Estimates for ideal, clean interfaces

estimated r2SCAN+rVV10 run on trigonal silica(01-11) covered by rutile ruthenium dioxide (101) (remark: this method failed a lab check: work of separation) finished: work of separation W_sep = 1.6 J/m^2
estimated r2SCAN+rVV10 run on P21 Te2O5(100) on P63/mmc WS2(0001) finished: work of separation W_sep = 0.58 J/m^2
estimated r2SCAN+rVV10 run on C15 NdPt2(110) covered by hexagonal hafnium diboride (10-11) finished: work of separation W_sep = 3.4 J/m^2
estimated r2SCAN+rVV10 run on cubic rubidium hydride (100) covered by tetragonal actinium oxychloride (001) finished: work of separation W_sep = 0.2 J/m^2
estimated r2SCAN+rVV10 run on iridium(111)/tantalum disilicide (10−11) interface (remark: this method has passed no lab check, and failed one on pairs that react) finished: work of separation W_sep = 4.57 J/m^2
estimated r2SCAN+rVV10 run on rhombohedral copper aluminum oxide (01-12) covered by cubic barium stannate (100) finished: work of separation W_sep = 1.95 J/m^2
estimated r2SCAN+rVV10 run on trigonal dititanium oxide (01-11) covered by orthorhombic ditungsten carbide (010) finished: work of separation W_sep = 4.31 J/m^2
estimated r2SCAN+rVV10 run on I4/mcm W5Si3(101) on Fm-3m Co(111) finished: work of separation W_sep = 4.53 J/m^2